Neural-network predictions (not simulated directly)

With ML-RPBE, we obtain for the (0 0 1) surface plane of BiAu₇Ba₂ [No. 115] an adsorption energy of OOH by RPBE of 3.1 eV.
With ML-RPBE, we obtain for the (01-11) surface of Hf4Mn8Sn2Ge3PN6 [R32] an adsorption energy of O by RPBE of -0.9 eV.
Calculations on the (1 0 9) surface plane of Rh₅NiCo₃ [No. 107] with ML-BEEF-vdW, on RPBE's structures yield an adsorption energy of H by BEEF-vdW of -0.4 eV.
With an ML model of the study of adsorption in HSE06 (starting from r2SCAN's structures), we obtain for the (131) surface of TaTi4B6 [Cmmm] an adsorption energy of H by HSE06 of -1.2 eV.
Calculations on the (110) surface of Ba2Ru3O9 [I23] with ML-RPBE yield an adsorption energy of H by RPBE of -1.0 eV.
With ML-RPBE, we obtain for the (111) surface of CoMg7 [Fm-3m] an adsorption energy of CO by RPBE of -1.2 eV.
With ML-BEEF-vdW, on RPBE's structures, we obtain for the (1 1 0) surface plane of Co₄Ti₂ZrLu [No. 111] an adsorption energy of H by BEEF-vdW of -0.8 eV.
Calculations on the (1 1 0) surface plane of Bi₃Pt [No. 221] with ML-r²SCAN yield an adsorption energy of CO by r2SCAN of -0.9 eV.
With an ML model of the study of adsorption in HSE06 (starting from r2SCAN's structures), we obtain for the (0 0 1) surface plane of TiNbO₇P [No. 1] an adsorption energy of H by HSE06 of -0.5 eV.
Calculations on the (1 0 0) surface plane of Ag₄Hf₂Te₂Se₆S₃ [No. 4] with an ML model of the study of adsorption in HSE06 (starting from r2SCAN's structures) yield an adsorption energy of NH3 by HSE06 of -0.7 eV.
With an ML model of the study of adsorption in HSE06 (starting from r2SCAN's structures), we obtain for the (201) surface of ZrSi3N4 [Cmmm] an adsorption energy of H by HSE06 of -0.8 eV.
With ML-r²SCAN, we obtain for the (1 0 0) surface plane of FeCaO₃ [No. 221] an adsorption energy of CO by r2SCAN of -0.8 eV.
With an ML model of the study of adsorption in HSE06+D4 (starting from r2SCAN+rVV10's structures), we obtain for the (100) surface of Mg2HgSe3 [Cc] an adsorption energy of O by HSE06+D4 of 1.4 eV.
Calculations on the (1 1 2) surface plane of ZnV [No. 141] with ML-RPBE yield an adsorption energy of H by RPBE of -0.7 eV.
Calculations on the (0 0 1) surface plane of HfH₆Si₄S₄ [No. 11] with ML-RPBE yield an adsorption energy of O by RPBE of 1.3 eV.
Calculations on the (1 0 1) surface plane of Bi₃ZrAs₂ [No. 88] with ML-RPBE yield an adsorption energy of CO by RPBE of -0.4 eV.
Calculations on the (1 0 0) surface plane of alpha-W₂ZrO₈ with ML-RPBE yield an adsorption energy of N by RPBE of 2.2 eV.
Calculations on the (1 0 0) surface plane of Ga₂Zn₂Y₃Si₄Ge [No. 10] with an ML model of the study of adsorption in HSE06+D4 (starting from r2SCAN's structures) yield an adsorption energy of O by HSE06+D4 of -1.2 eV.
Calculations on the (1 1 1) surface plane of ordered Ta₀.₅Nb₀.₅ [No. 225] with an ML model of the study of adsorption in HSE06+D4 (starting from r2SCAN's structures) yield an adsorption energy of CO by HSE06+D4 of -3.3 eV.
With ML-RPBE, we obtain for the (1 1 1) surface plane of Ag₂Ca₂Si [No. 15] an adsorption energy of H by RPBE of -0.4 eV.
Calculations on the (1 1 0) surface plane of AlAs [No. 216] with ML-RPBE yield an adsorption energy of H by RPBE of 0.8 eV.
Calculations on the (1 1 0) surface plane of CoLi₃ [No. 225] with ML-RPBE yield an adsorption energy of H2O by RPBE of -0.5 eV.
Calculations on the (10-12) surface of CaSi2 [P63/mmc] with ML-r²SCAN yield an adsorption energy of N by r2SCAN of -1.0 eV.
With ML-RPBE, we obtain for the (0001) surface plane of Al₃Mg₅ [No. 193] an adsorption energy of H by RPBE of -0.1 eV.
With ML-r²SCAN, we obtain for the (1 1 0) surface plane of InPtY₂ [No. 123] an adsorption energy of CO by r2SCAN of -1.6 eV.
Calculations on the (1 0 0) surface plane of BeV₂Si₃ [No. 20] with ML-RPBE yield an adsorption energy of CO by RPBE of -1.7 eV.
With ML-RPBE, we obtain for the (1 1 0) surface plane of AuPt₂MgO₆ [No. 65] an adsorption energy of H by RPBE of -1.3 eV.
With ML-BEEF-vdW, on RPBE's structures, we obtain for the (0001) surface plane of Zr₃Li₂Ge₂N₃ [No. 194] an adsorption energy of N by BEEF-vdW of 0.5 eV.
With ML-RPBE, we obtain for the (0001) surface plane of InMo₂C [No. 194] an adsorption energy of O by RPBE of -1.4 eV.
Calculations on the (10-14) surface of FeBO3 [R-3c] with an ML model of the study of adsorption in HSE06+D4 (starting from r2SCAN's structures) yield an adsorption energy of OH by HSE06+D4 of 2.1 eV.
Calculations on the (11-20) surface of Hf3ZrTi12Pd8 [R-3m] with ML-r²SCAN yield an adsorption energy of H by r2SCAN of -1.2 eV.
Calculations on the (0001) surface of Ta7Mn6 [R-3m] with ML-r²SCAN yield an adsorption energy of H by r2SCAN of -1.0 eV.